The numbers that follow are not calculations or measurements: all are machine-learned estimates of what the specified method would give. Some random noise has been added.

We report the surrogate HSE06 neutral-interstitial binding energy for Cu at an interstitial site attached to a vacant site bordered by four Ge in substitutional positions in Si as about 3.18 eV.
Result for the nearest-neighbour pair of the Na interstitial and the Se_Si substitutional defect in SiGe (F-43m), surrogate HSE06 level, pair binding energy (neutral charge states, negative if unbound): about 0.79 eV.
Note that the surrogate HSE06 defect-pair binding energy (all species neutral, positive for attraction) for the Fe_Ge substitutional defect and a vacant Si site in adjacent positions in the SiGe (F-43m) lattice is about 1.2 eV.
System: substitutional Sn on the Ge site with the Si vacancy as its nearest neighbour in SiGe; functional: surrogate HSE06; binding energy (separated minus paired, all defects neutral): 0.95 eV.
The pair dissociation energy (energy needed to split the neutral pair into isolated neutral defects) for germanium containing the Mo interstitial and one Mg atom in place of a host Ge atom as nearest neighbours, according to surrogate HSE06, is 1.91 eV.
Within surrogate HSE06, the defect-defect binding energy for interstitial Ru as a nearest neighbour of one Ni atom in an interstitial position in silicon (remark: all defects neutral) comes to 1.1 eV.
The surrogate HSE06 prediction for the attachment energy (one extra neutral interstitial joining a neutral cluster, positive if bound) of the Pd interstitial bound to a single Se2V defect in Si (Fd-3m) is 2.75 eV.
We report the surrogate HSE06 total association energy (energy released when the vacancy and all dopants come together, all species neutral) for a monovacancy with one Sn and three Se substituted in its first shell in Ge as 6.8 eV.
Checked the surrogate HSE06 pairing energy (isolated neutral defects minus neutral pair, positive if bound) for substitutional Y immediately neighbouring Re on a host lattice site in germanium and got about 1.65 eV.
As for Ge with the Ta interstitial sitting right next to an extra Li atom between lattice sites (remark: all defects neutral), the defect-defect binding energy with surrogate HSE06 comes out at 0.8 eV.
Q: What is the surrogate HSE06 pair dissociation energy (energy needed to split the neutral pair into isolated neutral defects) for SiGe, ordered as zinc blende (the real alloy is random) with interstitial Na sitting right next to a single B atom replacing Si? A: about 1.34 eV.
What does surrogate HSE06 give for the defect binding energy (pair and separate parts all uncharged, positive means bound) of the Fe-on-Ge substitution paired with the Mn_Si substitutional defect at nearest-neighbour distance in SiGe? about 1.51 eV.
In this work, the defect binding energy (pair and separate parts all uncharged, positive means bound) for substitutional Pd on the Ge site and a single As atom replacing Ge in adjacent positions in the SiGe, ordered as zinc blende (the real alloy is random) lattice at the surrogate HSE06 level is 1.0 eV.
Turning to the vacancy-centred ZnSb3V cluster in Si, the surrogate HSE06 cluster binding energy (isolated neutral vacancy and dopants minus the neutral cluster) amounts to about 6.5 eV.
[surrogate HSE06] The neutral-pair binding energy (positive when the pair is more stable than its separate neutral parts) for a complex of Bi at a site normally held by Si and Zr at an interstitial site at nearest-neighbour separation in SiGe is about -0.1 eV.
Q: What is the surrogate HSE06 complex binding energy (sum of the two neutral formation energies minus that of the neutral pair) for the nearest-neighbour pair of the Ru interstitial and Cr occupying one Si site in SiGe, ordered as zinc blende (the real alloy is random)? A: 2.11 eV.
Applied to a single W atom replacing Ge with Be occupying one Si site as its nearest neighbour in SiGe, ordered as zinc blende (the real alloy is random), surrogate HSE06 gives the association energy (energy released on pairing, with all species neutral) as 0.5 eV.
At the surrogate HSE06 level, the neutral-interstitial binding energy for an extra N atom between lattice sites trapped by a cluster of four P substituted next to a vacancy in germanium is 1.85 eV.
